hexagonal Co5Si3 (P63/mcm), neutral vacancy on the Co sublattice, Co-rich limit | ML-r2SCAN meta-GGA | variation of the total magnetic moment: -0.77 Bohr magnetons
cubic Ni2TiGe (Fm-3m), neutral vacancy on the Ni sublattice, Ni-rich limit | ML-r2SCAN meta-GGA | variation of the total magnetic moment: 0.01 Bohr magnetons
hexagonal Zr5Ir3 (P63/mcm), neutral vacancy on the Ir sublattice, Ir-rich limit | ML-r2SCAN meta-GGA | variation of the total magnetic moment: -0.01 Bohr magnetons
rhombohedral Hf12ZrO7 (R-3), neutral vacancy on the Zr sublattice, Zr-rich limit | ML-r2SCAN meta-GGA | variation of the total magnetic moment: 0.01 Bohr magnetons
hexagonal Nb4AlN3 (P63/mmc), neutral vacancy on the N sublattice, N-rich limit | ML-r2SCAN meta-GGA | variation of the total magnetic moment: 0.00 Bohr magnetons
In5TiCu6 (Immm), neutral In vacancy, In-rich | ML-r2SCAN meta-GGA | variation of the total magnetic moment: 0.00 Bohr magnetons
hexagonal Ti3SiC2 (titanium silicon carbide) (P63/mmc), neutral vacancy on the Si sublattice, Si-rich limit | ML-r2SCAN meta-GGA | variation of the total magnetic moment: 0.00 Bohr magnetons
SrPdAl3 (I4mm), neutral Sr vacancy, Sr-rich | ML-r2SCAN meta-GGA | variation of the total magnetic moment: 0.00 Bohr magnetons